At the ML-DFT (r2SCAN) level, SrSiS3 in P2_1 shows a Tr(κL)/3 of the isotopically pure material at room temperature (BTE, r2SCAN functional) of 0.91 W/mK.
According to ML-r2SCAN+rVV10, Ni3Cu3P2S8 in P1 has a Tr(κL)/3 of the isotopically pure material at room temperature (BTE, r2SCAN functional) of 4.4 W/mK.
According to ML-DFT (r2SCAN), CsHgBi in P21/m (temperature: 300) has a Tr(κL)/3 of the isotopically pure material at room temperature (BTE, r2SCAN functional) of 0.35 W/mK.
According to ML-r2SCAN+rVV10, BaYAgTe3 in I-42d (at 300 K) has a kL (no isotope scattering) of 0.85 W/mK.
According to ML-DFT (r2SCAN), ScAlCTe in Pna21 has a Tr(κL)/3 of the isotopically pure material at room temperature (BTE, r2SCAN functional) of 8.6 W/mK.
At the ML-r2SCAN+rVV10 level, B22P3S4 in R-3m (T = 300 K) shows a kL (no isotope scattering) of 97 W/mK.
According to ML-r2SCAN+rVV10, CsLiTl2Te2Se2 in P63/mmc (at 300 K) has a kL (no isotope scattering) of 0.52 W/mK.
According to ML-DFT (r2SCAN), AgSnCrS4 (silver tin chromium sulfide) in Imma (T = 300 K) has a kL (no isotope scattering) of 4.0 W/mK.
At the ML-r2SCAN+U+rVV10 level, Rb2V4O9 (rubidium vanadium oxide) in Pm (T = 300 K) shows a kL (no isotope scattering) of 1.59 W/mK.
At the ML-DFT (r2SCAN) level, C12H10Cl2N2O2 in P-1 (temperature: 300) shows a Tr(κL)/3 of the isotopically pure material at room temperature (BTE, r2SCAN functional) of 1.70 W/mK.
According to ML-DFT (r2SCAN), KAu3GeS4 in C2/c (T = 300 K) has a kL (no isotope scattering) of 0.69 W/mK.
At the ML-DFT (r2SCAN) level, MgSn3O4 in Cm shows a Tr(κL)/3 of the isotopically pure material at room temperature (BTE, r2SCAN functional) of 4.5 W/mK.
According to ML-DFT (r2SCAN), Hf2Zr3GeS12 in Pc has a Tr(κL)/3 of the isotopically pure material at room temperature (BTE, r2SCAN functional) of 3.5 W/mK.
According to ML-r2SCAN+rVV10, Cs2Ac2NpSe6 (cesium actinium neptunium selenide) in C2/m (T = 300 K) has a kL (no isotope scattering) of 1.28 W/mK.
According to ML-DFT (r2SCAN), ZnIn2Te4 (zinc indium telluride) in I-4 has a Tr(κL)/3 of the isotopically pure material at room temperature (BTE, r2SCAN functional) of 3.7 W/mK.
According to ML-r2SCAN+rVV10, Mg4MnTe4O in I-4 (at 300 K) has a kL (no isotope scattering) of 4.3 W/mK.
At the ML-DFT (r2SCAN) level, LiMgAlH6 (lithium magnesium aluminum hydride) in R3 (temperature: 300) shows a Tr(κL)/3 of the isotopically pure material at room temperature (BTE, r2SCAN functional) of 11.5 W/mK.
At the ML-r2SCAN+U+rVV10 level, MgO2 (magnesium oxide) in P6_3mc (T = 300 K) shows a kL (no isotope scattering) of 36 W/mK.
According to ML-r2SCAN+rVV10, CsLiCu7Ag7Pt8S16 in P-1 (T = 300 K) has a kL (no isotope scattering) of 0.70 W/mK.
At the ML-DFT (r2SCAN) level, CaAlO(BO3) in Ccc2 shows a Tr(κL)/3 of the isotopically pure material at room temperature (BTE, r2SCAN functional) of 3.8 W/mK.
According to ML-DFT (r2SCAN), ThPH in P-6m2 (temperature: 300) has a Tr(κL)/3 of the isotopically pure material at room temperature (BTE, r2SCAN functional) of 28.6 W/mK.
According to ML-DFT (r2SCAN), BaY4ZnSeS7 in I-4m2 has a Tr(κL)/3 of the isotopically pure material at room temperature (BTE, r2SCAN functional) of 1.95 W/mK.
At the ML-DFT (r2SCAN) level, Zn3WN4 (zinc tungsten nitride) in I-42m shows a Tr(κL)/3 of the isotopically pure material at room temperature (BTE, r2SCAN functional) of 47 W/mK.
At the ML-DFT (r2SCAN) level, CuAu2TaTe4 in P-42m (temperature: 300) shows a Tr(κL)/3 of the isotopically pure material at room temperature (BTE, r2SCAN functional) of 2.46 W/mK.
According to ML-DFT (r2SCAN), Ba3Ni9Al4O16F4 in P422 (T = 300 K) has a kL (no isotope scattering) of 4.3 W/mK.
According to ML-DFT (r2SCAN), Sc2Te3 (scandium telluride) in R-3c (T = 300 K) has a kL (no isotope scattering) of 3.7 W/mK.
According to ML-DFT (r2SCAN), Ca2MoO4(SO3) in P21 has a Tr(κL)/3 of the isotopically pure material at room temperature (BTE, r2SCAN functional) of 1.22 W/mK.
According to ML-r2SCAN+rVV10, SrSc2S4 (strontium scandium sulfide) in Pnma has a Tr(κL)/3 of the isotopically pure material at room temperature (BTE, r2SCAN functional) of 4.0 W/mK.
According to ML-r2SCAN+rVV10, Ca5Sb2O2 in P4/mmm (T = 300 K) has a kL (no isotope scattering) of 4.3 W/mK.
At the ML-r2SCAN+rVV10 level, Mg5Ca3Te8 (magnesium calcium telluride) in R-3m (T = 300 K) shows a kL (no isotope scattering) of 2.50 W/mK.
According to ML-r2SCAN+rVV10, Ba2SmInSe5 (barium samarium indium selenide) in Cmc2_1 has a Tr(κL)/3 of the isotopically pure material at room temperature (BTE, r2SCAN functional) of 1.67 W/mK.
According to ML-r2SCAN+rVV10, CsTl3Ge4Se3S3 in C2/m has a Tr(κL)/3 of the isotopically pure material at room temperature (BTE, r2SCAN functional) of 0.43 W/mK.